Approximate values from a learned model for materials that may not exist (not calculations).

| compound | space group | system | method | remark | result |
|---|---|---|---|---|---|
| TaNi3 (010)/TiSi2 (111) [Fddd] interface | - | - | ML-r2SCAN+rVV10 | this method failed a lab check | interfacial work of separation 4.48 J m⁻² |
| Ti4HfN4 (101) | I4/m, No. 87 | - | ML-DFT-r2SCAN | - | E_surf 2.37 J m⁻² |
| BiOS | P-1 | Tb on Bi's site | ML-r2SCAN with HSE06 band edges | further charges may be stable; 4f levels left out | donor level (+/0) above Ev 0.12 eV |
| AgRe2N4 | I-42m | (301) surface | ML-DFT-r2SCAN | - | vacuum work function 5.22 eV |
| TaN (10-10) [P-62m]/KPrO2 (0001) contact | - | - | ML-r2SCAN+rVV10 with HSE06 band edges | this method failed a lab check; 4f levels left out | electron barrier height 4.07 eV |
| β-Al0.75In0.5Ga0.75O3/β-AlGaO3 on β-In0.25Ga1.75O3(010) | - | - | an ML model of a dielectric-dependent hybrid with spin–orbit coupling | this method failed a lab check | electron barrier from β-Al0.75In0.5Ga0.75O3 into β-AlGaO3 0.98 eV |
| Pd7Se2 (100)/HfSiO4 (101) contact, fit 3 | - | - | ML-r2SCAN+rVV10 with HSE06 band edges | this method failed a lab check | electron barrier height 4.46 eV |
| GaSb | F-43m, No. 216 | Mg substitutional on Ga (Mg_Ga) | ML-DFT-HSE06 | further charges may be stable | acceptor level (0/−) above Ev 0.01 eV |